A machine-learned model estimated all of the following values to approximate the stated functional; they are not calculations or measurements. Some random noise has been added.

We consider a defect pair in silicon with the B interstitial next to interstitial vanadium, for which the ML-predicted HSE06 pair dissociation energy (energy needed to split the neutral pair into isolated neutral defects) is about 1.80 eV.
The entry for one Sb atom in place of a host Ge atom and an extra Co atom between lattice sites side by side in SiGe, ordered as zinc blende (the real alloy is random) records the ML-predicted HSE06 pairing energy (isolated neutral defects minus neutral pair, positive if bound) as 0.52 eV.
ML-predicted HSE06 | the defect in silicon made by adding an interstitial Cl atom to a dopant-vacancy complex of composition Te3V (remark: all defects neutral) | stepwise interstitial binding energy | about 2.7 eV
The ML-predicted HSE06 number for the interstitial binding energy (relative to the existing neutral cluster and a distant neutral interstitial, positive if bound) of the defect in germanium made by adding F at an interstitial site to the C2V complex is 2.47 eV.
Applied to Si (Fd-3m) containing the S interstitial attached to a monovacancy with three S substituted in its first shell, ML-predicted HSE06 gives the neutral-interstitial binding energy as 2.6 eV.
This section concerns the defect in Ge (Fd-3m) made by adding an interstitial Ru atom to a single Al3V defect (remark: all defects neutral), whose interstitial-to-cluster binding energy in ML-predicted HSE06 is 2.5 eV.
Using ML-predicted HSE06, we find that the binding energy (separated minus paired, all defects neutral) for one Co atom in an interstitial position immediately neighbouring Be substituting for Ge in Ge is 1.0 eV.
Property: neutral-pair binding energy; system: Cd on the Ge sublattice directly beside one W atom in place of a host Ge atom in SiGe (F-43m); ML-predicted HSE06 value: about 0.4 eV.
When the nearest-neighbour configuration of one Zr atom in place of a host Ge atom and Li substituting for Si in SiGe, ordered as zinc blende (the real alloy is random) is treated with ML-predicted HSE06, the pairing energy (isolated neutral defects minus neutral pair, positive if bound) is 2.72 eV.
Evaluating the binding energy of the added interstitial for the Mo interstitial held at a vacancy with two In on neighbouring lattice sites in Si (remark: all defects neutral) with ML-predicted HSE06 gives 2.14 eV.
The ML-predicted HSE06 functional places the pair binding energy (energy of the isolated neutral defects minus that of the neutral pair) for SiGe, ordered as zinc blende (the real alloy is random) containing substitutional Ba on the Ge site and a single Zn atom replacing Si as nearest neighbours at 1.34 eV.
We report the ML-predicted HSE06 cluster binding energy (isolated neutral vacancy and dopants minus the neutral cluster) for the vacancy-centred SGeV cluster in Si (Fd-3m) as 3.4 eV.
